Task: estimate the ML-DFT-r2SCAN result for CoNi2Al4 in No. 166.
Answer: phonon-limited resistivity at 300 K 6 μΩ cm

Q: What does ML-DFT-r2SCAN give for Cu2AsS4 in No. 121?
A: The phonon-limited resistivity at 300 K is 72 μΩ cm.

Q: What does ML-DFT-PBEsol give for Cr2FeC2 in Cmcm?
A: The phonon-limited resistivity at 300 K is 51 μΩ cm.

Task: estimate the ML-DFT-PBEsol result for Ta2Cr3Si in R-3m.
Answer: phonon-limited resistivity at 300 K 28 μΩ cm

Task: estimate the ML-DFT-r2SCAN result for Rh4IrPt5 in No. 2.
Answer: phonon-limited resistivity at 300 K 14 μΩ cm

Q: What does ML-DFT-r2SCAN give for YAgPd in No. 189?
A: The phonon-limited resistivity at 300 K is 27 μΩ cm.

Q: What does ML-DFT-r2SCAN give for La2Ni3Ag2P2O4 in No. 129?
A: The phonon-limited resistivity at 300 K is 38 μΩ cm.

Task: estimate the ML-DFT-PBEsol result for Y2FeGe4 in No. 38.
Answer: phonon-limited resistivity at 300 K 81 μΩ cm

Q: What does ML-PBEsol+SOC give for Pt3Zn in No. 166?
A: The phonon-limited resistivity at 300 K is 16 μΩ cm.

Q: What does ML-PBEsol+SOC give for GaTi7N8 in No. 225?
A: The phonon-limited resistivity at 300 K is 30 μΩ cm.

Q: What does ML-DFT-PBEsol give for Fe2C in Pnnm?
A: The phonon-limited resistivity at 300 K is 23 μΩ cm.

Task: estimate the ML-DFT-r2SCAN result for SrMg3In4 in No. 123.
Answer: phonon-limited resistivity at 300 K 15 μΩ cm